Estimates, from a fitted model

For each compound: ML-estimated bulk modulus [GPa]; ML-estimated thermal conductivity k [W/mK]
POs2 = 318, 17.1
MoO4Sn = 200, 7.5
Al8Co3H6O18 = 158, 5.4
Hg0.99Be0.01Se = 53, 1.29
Co(BrO3)2 = 23.9, 2.49
Ir6BiP0.01As0.99 = 243, 10.8
Yb2B3 = 136, 16.4
Li2Ge(HO)6 = 35.2, 1.96